Estimates, from a fitted model

For each compound: ML-estimated average atomic volume [Å³]; ML-estimated Debye temperature [K]; ML-estimated elastic modulus E [GPa]; ML-estimated linear thermal expansion coefficient [10⁻⁶/K]; ML-estimated formation enthalpy [eV atom⁻¹]
LiNd2RuO6 (space group No. 14): 11.9 416 151 12.7 -2.69
GdCdAg: 23 188 62 16.4 -0.34
NaB6F6 (space group Pa-3): 11.9 341 28.5 28.6 -2.05
K2FeMo2O8 (space group No. 64): 16.8 279 42.0 21.0 -2.06
K3Ag3W2O6F6: 15.6 199 36.2 21.3 -2.13
ScAsO4·H2O: 10.9 487 105 9.2 -2.07
H8Pt3N5F5: 9.9 274 42.7 25.2 -0.59
K3ScBi6S12: 27 197 44.6 21.2 -0.79
Ag4Bi4PdO9: 16.0 195 56 12.2 -0.83
Sr11P7O28: 12.8 455 117 14.1 -3.27
RbTa3CuSe9: 25 165 43.0 15.8 -0.85
LaIn2MnO8: 13.3 362 110 7.5 -2.07
LiGe2Pd: 15.8 292 91 17.9 -0.44
H3C6Se4O3Cl: 15.9 193 15.5 25.6 -0.13
Fe3B2O6: 9.9 507 122 9.1 -2.02
K4Eu2WSi4O16: 15.3 370 85 12.3 -2.97
NaLi2YF6: 11.5 450 80 25.4 -3.65
H8WNa3O3F3: 10.4 331 34.5 26.7 -1.45
NdAuSO: 18.6 213 77 12.2 -2.04
NdH6P3O9: 11.5 355 41.0 21.6 -1.96
Sm2Mn4Pb2O11 (space group No. 53): 12.4 376 160 10.8 -2.34
FeAg3ClO4: 15.0 201 37.5 17.0 -0.67
Nb7Al6C3: 14.5 482 291 7.8 -0.55
Ba3Pt0.2Cd1.8Sb4: 34 182 51 15.7 -0.86